Surrogate-model predictions

When silicon replacing an oxygen atom next to a potassium interstitial in A-type La2O3 is calculated with estimated HSE06, the binding energy, neutral complex from neutral partners is 2.22 eV.
When Al on Zn's site next to interstitial vanadium (V, which isn't a vacancy) in zinc-blende ZnS [F-43m] is calculated with ML-estimated HSE06 (remark: shallow levels aren't counted), the transition level above valence band (+3/+2) is 0.86 eV.
When Mg on Ga's site next to interstitial Na in wurtzite GaN [P63mc] is calculated with ML-estimated HSE06, the binding energy with pair and constituents neutral is 3.68 eV.
We ran surrogate r2SCAN on vacancy-assisted Se on O sites (with V_O) [+2] in SiO2 (α-quartz) and found that its long-range migration barrier is 3.94 eV.
We ran ML-estimated HSE06 on a nearest-neighbor pair of Zn on the In site and an Ag atom occupying an In site in c-In2O3 and found that its energy gain upon Ag_In(0) + Zn_In(-1) → Ag_In–Zn_In(-1) is 0.54 eV.
When a C_Al substitution next to a F atom at an interstitial site in α-Al2O3 [R-3c] is calculated with ML-predicted HSE06, the binding energy of the +2 complex is 1.35 eV.
We ran surrogate HSE06 on an extra H atom between lattice sites in the first coordination shell of the Al-on-Ga substitution in zinc-blende GaP [F-43m] (remark: shallow levels aren't counted) and found that its +1/-1 transition level relative to the CBM (downward) is 1.02 eV.
When Ge migration by the interstitial mechanism in ZnSe [F-43m] (zinc-blende, charge 0) is calculated with ML-estimated r2SCAN, the energy barrier for diffusion (excluding formation) is 0.6 eV.